Surrogate-model predictions

formula; theory; remark; result
film of hexagonal AuSn(10-11) on cubic YMg(110); surrogate r2SCAN+rVV10; -; separation work 2.37 J/m2
Cmcm ScSi(111) on Pm-3m MgPd(111); surrogate r2SCAN+rVV10; -; separation work 2.55 J/m2
film of orthorhombic Ni2Si(100) on CaF2-type NiSi2(110); surrogate r2SCAN+rVV10; -; separation work 3.12 J/m2
film of cubic PdCu3(100) on orthorhombic YSi(111); surrogate r2SCAN+rVV10; -; separation work 2.87 J/m2
film of hexagonal Ru7B3(10-10) on cubic TiIr3(100); surrogate r2SCAN+rVV10; -; separation work 5.23 J/m2
film of B32 LiGa(110) on monoclinic Co2Al9(001); surrogate r2SCAN+rVV10; -; separation work 2.01 J/m2
V(110) on KCl(001) (rock salt structure); surrogate r2SCAN+rVV10; this method failed a lab check: a work of adhesion's change between two substrates; ideal work of separation (W_sep) 0.43 J/m2
film of hexagonal Zr5Al3C(10-10) on tetragonal YSi2(001); surrogate r2SCAN+rVV10; -; separation work 3.07 J/m2
SiO2(110) (rutile type)/Cu(001) interface; surrogate r2SCAN+rVV10; this method failed a lab check: a work of adhesion's change between two substrates; ideal work of separation (W_sep) 0.93 J/m2
film of MoSi2-type OsAl2(001) on cubic InAs(100); surrogate r2SCAN+rVV10; -; separation work 1.77 J/m2
film of orthorhombic NbB(010) on anti-ThCr2Si2-type Gd2BiO2(001); surrogate r2SCAN+rVV10; -; separation work 3.05 J/m2
film of hexagonal Ru7B3(11-20) on face-centered cubic Pt(110); surrogate r2SCAN+rVV10; -; separation work 4.46 J/m2
film of rhombohedral Bi2Te3(0001) on rhombohedral Ba3As2O8(0001); surrogate r2SCAN+rVV10; -; separation work 0.24 J/m2
film of GdFeO3-type SrRuO3(100) on hexagonal Ti2InN(0001); surrogate r2SCAN+rVV10; -; separation work 4.21 J/m2
I4/mcm Ta2Ni(110) on Pm-3m CoAl(110); surrogate r2SCAN+rVV10; -; separation work 4.66 J/m2
film of tetragonal HgI2(001) on rhombohedral CaGa2As2(11-20); surrogate r2SCAN+rVV10; -; separation work 0.31 J/m2
lithium niobate-structured LiTaO3(11−20)/Rh(111) interface; surrogate r2SCAN+rVV10; this method failed a lab check: a work of adhesion's change between two substrates; ideal work of separation (W_sep) 1.34 J/m2
film of body-centered cubic Mo(100) on tetragonal SrGa4(112); surrogate r2SCAN+rVV10; -; separation work 3.44 J/m2
film of tetragonal TiAl3(001) on face-centered cubic Au(111); surrogate r2SCAN+rVV10; -; separation work 3.32 J/m2
film of tetragonal PtS(110) on orthorhombic SrSi6N8(110); surrogate r2SCAN+rVV10; -; separation work 2.29 J/m2
film of GdFeO3-type SrRuO3(010) on hexagonal ZrB2(11-20); surrogate r2SCAN+rVV10; -; separation work 3.48 J/m2
C2/m MgV2O6(001) on F-43m GaAs(110); surrogate r2SCAN+rVV10; -; separation work 0.54 J/m2
Fd-3m ScNi2(100) on P63/mmc Mg(10-11); surrogate r2SCAN+rVV10; -; separation work 2.39 J/m2
film of cubic NiAl(110) on body-centered cubic Nb(111); surrogate r2SCAN+rVV10; -; separation work 3.57 J/m2
film of rhombohedral In6WO12(0001) on cubic Na2S(111); surrogate r2SCAN+rVV10; -; separation work 0.56 J/m2
film of cubic SrMg(111) on high-temperature hexagonal BaAl2O4(10-10); surrogate r2SCAN+rVV10; this method failed a lab check: work of separation; separation work 1.8 J/m2
I4/mmm Sr2ZnN2(001) on P-4m2 InGaP2(112) [zincblende (110)]; surrogate r2SCAN+rVV10; -; separation work 0.58 J/m2
film of orthorhombic PdSi(011) on hexagonal WC(10-10); surrogate r2SCAN+rVV10; -; separation work 2.5 J/m2
film of monoclinic TaSb2(001) on corundum-type Cr2O3(01-12); surrogate r2SCAN+rVV10; this method failed a lab check: work of separation; separation work 2.84 J/m2
film of hexagonal Ti2InN(0001) on body-centered cubic Na(111); surrogate r2SCAN+rVV10; -; separation work 1.57 J/m2
film of tetragonal NbRu(110) on tetragonal TiAl3(101); surrogate r2SCAN+rVV10; -; separation work 4.13 J/m2
Fm-3m LaMg3(110) on Pnma Ca2GeO4(010); surrogate r2SCAN+rVV10; this method failed a lab check: work of separation; separation work 1.05 J/m2